Approximate values: calculated results with some random noise added.

The approximate DFT (r2SCAN) highest saddle-point energy for solute jumps for the As–vacancy pair moving on the Te sublattice in cadmium telluride (1+ charge state) is 1.2 eV.
Note on the B–vacancy pair moving on the Ga sublattice in gallium phosphide (3- charge state) (remark: The lowest form's or the saddle's largest moves, in the smaller cell and then in HSE06, add up to over 0.8 Å, so HSE06's value is less sure): highest saddle-point energy for solute jumps with approximate hybrid DFT (HSE06) is about 3.11 eV.
The predicted highest saddle-point energy for solute jumps for the Ni–vacancy pair moving on the Mg sublattice in magnesium oxide (2- charge state, unpaired electrons: 2), using approximate hybrid DFT (HSE06), is about 1.8 eV.
The table lists the approximate hybrid DFT (HSE06) highest saddle-point energy for solute jumps for the Al–vacancy pair moving on the Hf sublattice in polar orthorhombic hafnium oxide (5- charge state) (remark: The guest and the vacancy have formal charges of one sign, so they may repel, and be kept together only by the definition) as about 1.47 eV.
The approximate hybrid DFT (HSE06) result for the highest saddle-point energy for solute jumps of the Cl–vacancy pair moving on the O sublattice in anatase titanium dioxide (3+ charge state) (remark: The r2SCAN search in 96 sites also met a path whose top is at only about 1.5 eV) is about 1.6 eV.
For the vanadium–vacancy pair moving on the Ti sublattice in C54 titanium disilicide, we find the approximate DFT (r2SCAN) highest saddle-point energy for solute jumps to be 3.94 eV.
System: the Cl–vacancy pair moving on the O sublattice in wurtzite beryllium oxide (1+ charge state) (remark: At the highest saddle the closed shell isn't the lowest electronic state); functional: approximate hybrid DFT (HSE06); highest saddle-point energy for solute jumps: 4.66 eV.
In approximate DFT (r2SCAN), the highest saddle-point energy for solute jumps associated with the F–vacancy pair moving on the O sublattice in zircon-type hafnium silicate (3+ charge state) (remark: The guest and the vacancy have formal charges of one sign, so they may repel, and be kept together only by the definition; The r2SCAN search in 324 sites also met a path whose top is at only about 1.7 eV) is 2.76 eV.
